Output of a DFT surrogate for materials that may not exist (not calculations).

rhombohedral Cr4HO6 in R3, #146, at 300 K by ML-DFT-r2SCAN => phonon thermal conductivity of the isotopically pure crystal 30.4 W/m·K